Crystal  Symmetry  Case  Theory  Remark  Result
Na1 Rb1 Se4 Te1  Cm, No. 8  -  ML-r2SCAN+rVV10  -  electron effective mass 0.40 electron masses
As2 Ca1 Cu3  C2/m, No. 12  -  ML-r2SCAN+rVV10  -  bulk modulus 88 GPa
F6 La1 Y1  P-1, No. 2  -  ML-DFT (r2SCAN)  -  static dielectric constant 12.8
P6422 TaSi2(10-10) on Pmc21 AlInN2(010) [wurtzite (10-10)]  -  -  ML-r2SCAN+rVV10 with HSE06 band edges  this method failed a lab check  electron barrier 0.36 eV
K3 Li1 Np2 Se6  C2/m, No. 12  -  ML-hybrid DFT (HSE06)  -  electronic permittivity 5.13
Nb1 O7 Y3  P-1, No. 2  -  ML-DFT (r2SCAN)  -  electron effective mass 2.46 electron masses
ML GaS contacted by Re(10-10)  -  -  ML-r2SCAN+rVV10  -  unrelaxed work of separation 1.67 J/m²
Mo3 Nb9 O23  P1, No. 1  (011)-oriented surface  ML-DFT (r2SCAN)  -  surface energy 1.09 J/m²